Machine-learning estimates for known or invented materials:

With ML-r2SCAN+rVV10, we obtain for the (103) surface of PtTe in P42/mmc a γ_surf of 0.8 J/m2.

With ML-r2SCAN+rVV10, we obtain for non-crystalline Si0.57La0.37Y0.06O0.5N0.86 (remark: a learned potential made the glass) a density ρ of 4.7 g/cm³.

Calculations on α-Ga2O3(0001) contacted by MgGa2 with ML-r2SCAN meta-GGA yield an interfacial energy of -1.3 J/m2.

With ML-r2SCAN with HSE06 band edges, we obtain for c-BN(110) contacted by Eu (remark: this method failed a lab check) an n-type Schottky barrier of 2.0 eV.